RbCdBrF2 (space group P4/mbm, No. 127) | ML-r²SCAN | electronic permittivity by r2SCAN: 2.83
AgYO2 (space group P21/c, No. 14) | ML-r²SCAN | electronic permittivity by r2SCAN: 4.87
NiPtTeO6 (space group P312, No. 149) | ML-r²SCAN | electronic permittivity by r2SCAN: 5.55
Sr2SnO4 (space group Pbam, No. 55) | ML-HSE | electronic permittivity: 3.53
KRa2Au3O3 (space group I4/mmm, No. 139) | ML-r2SCAN and r2SCAN+rVV10 | electronic permittivity: 5.33
Y13Zr2CuN18 (space group P-62m) | ML-r2SCANh | electronic permittivity: 7.70
güggenite (Cu2MgO3) | ML-HSE06, on the structure from r2SCAN+U+rVV10 | electronic permittivity: 4.74
K2SiSeS2 (space group C2/m) | ML-HSE | electronic permittivity: 3.44
GaPSe2S2 (space group C2, No. 5) | ML-r²SCAN | electronic permittivity: 5.94
Sr4OI6 (space group P63mc) | ML-HSE | electronic permittivity: 3.86
Sn13O24 (space group P42/m, No. 84) | ML-r2SCAN+U and PBEsol+U | electronic permittivity: 5.14
orthorhombic Fe2Mo3O12 | ML-HSE06, on the structure from r2SCAN+U | electronic permittivity: 3.63